Estimates for ideal, clean interfaces

Compound	Method	Remark	Work of separation [J/m²]
P-3m1 Co2AlSi2(01-11) on Pm-3m SrTiO3(100)	ML-estimated r2SCAN+rVV10	this method failed a lab check: work of separation	2.13
InGaP$_{2}$(100) [zincblende (110)]/Bi$_{2}$Al$_{4}$O$_{9}$(010) interface	ML-estimated r2SCAN+rVV10	-	0.5
orthorhombic Pd3B(110) on hexagonal barium nickelate (11-20)	ML-estimated r2SCAN+rVV10	this method failed a lab check: work of separation	2.03
Tl(10$\bar{1}$0)/LaRu$_{2}$(100) interface	ML-estimated r2SCAN+rVV10	-	1.79
Mg$_{4}$Nb$_{2}$O$_{9}$(0001)/KF(100) interface	ML-estimated r2SCAN+rVV10	-	0.8
CuMnAs(001)/TaN(10$\bar{1}$1) [P$\bar{6}$2m] interface	ML-estimated r2SCAN+rVV10	-	2.71
film of Ca(111) on rock salt-structured TaC(001)	ML-estimated r2SCAN+rVV10	this method has passed no lab check, and failed one on pairs that react	1.88
RuAl(111)/Sr$_{3}$GaN$_{3}$(0001) interface	ML-estimated r2SCAN+rVV10	this method failed a lab check: work of separation	2.88